| compound | symmetry | system | functional | lattice thermal diffusivity [mm²/s] |
|---|---|---|---|---|
| Ba3Ga2Ge4O14 | P321, no. 150 | at 300 K | ML-DFT (r2SCAN) | 1.6 |
| lithium calcium phosphide (LiCaP) | P63/mmc, no. 194 | at 300 K | ML-DFT (r2SCAN) | 2.5 |